Output of a DFT surrogate for possibly hypothetical materials (not calculations).

| formula | symmetry | method | imaginary part of the interband dielectric function at 0.5 eV |
|---|---|---|---|
| hexagonal WRu2AgV4Hf4 | No. 187 | ML-r²SCAN | 85 |
| triclinic FeW4Mn5 | No. 1 | ML-r²SCAN | 85 |